Rough figures, taken from calculations and perturbed at random.

Property: binding energy (positive if they attract) (between neutral defects); system: F on O's site next to interstitial H in cubic Y2O3 (Ia-3); approximate HSE06 value: about 3.95 eV.
The migration barrier (within the (0 0 1) plane) for S migration by the interstitial mechanism in WSe2 (P63/mmc, bulk 2H, charge 0), according to approximate r2SCAN, is about 0.45 eV.
Based on approximate r2SCAN, the segregation energy (from the interior of InP) for Fe substituting for Al or In at the In₀.₅Al₀.₅As/InP(001) interface (1.43·10¹⁴ at./cm²) is estimated at 0.02 eV.
For Ge interstitial migration in rutile TiO₂ (net charge +4) (remark: The test that the top is a first-order saddle didn't settle), the approximate HSE06 migration barrier (along [0 0 1]) is about 0.14 eV.
Next is vacancy-mediated vanadium diffusion on the Ni sublattice in fcc Ni, where approximate r2SCAN puts the activation energy of diffusion at about 2.7 eV.
Turning to Al0.75Ga0.25N/Al0.875Ga0.125N on GaN(0001), the approximate HSE06 + spin-orbit coupling electron barrier from the first layer into the second amounts to about 0.0 eV.
Evaluating the unrelaxed work of separation for the Ta₃Sb/Al₂O₃ interface (remark: a learned potential made the glass) with approximate r2SCAN gives about 0.8 J/m².
The metastable transition level below conduction band (+1/0) for substitutional N on the O site neighboring an O vacancy in alpha-SnO, according to approximate HSE06, is -0.1 eV.
Approximate HSE06 puts the partition energy (inside Al0.5Ga0.5As less inside GaAs) for Al₀.₅Ga₀.₅As on GaAs(001) with H incorporated interstitially at the interface (1.56·10¹⁴ at./cm²) at -0.03 eV.
Turning to Al interstitial migration in α-quartz GeO₂ (singly positive), the approximate r2SCAN migration barrier (in all three dimensions) amounts to 3.10 eV.
The approximate HSE06 functional places the partition energy (inside Ge less inside Si) for Cl as an interstitial at the interface of Ge on Si(110) (1.59×10¹⁴ per cm²) (remark: another sort of site lies lower) at -0.1 eV.
For In interstitial migration in zinc-blende GaP (singly positive), we find the approximate HSE06 migration barrier (in all three dimensions) to be 0.98 eV.
The approximate HSE06 number for the metastable transition level below conduction band (+2/+1) of substitutional Ge on the Y site neighboring H at an interstitial site in bixbyite Y₂O₃ is 1.96 eV.
For Re in Ru at 800 K, the free energy of segregation to grain boundaries expected from approximate r2SCAN is about -0.1 eV.
The approximate HSE06 prediction for the segregation energy (from the interior of Al0.25Ga0.75N) of sulfur substituted for nitrogen at the interface of Al₀.₂₅Ga₀.₇₅N grown on GaN(0001) (2.85·10¹⁴ at./cm²) is about -0.13 eV.
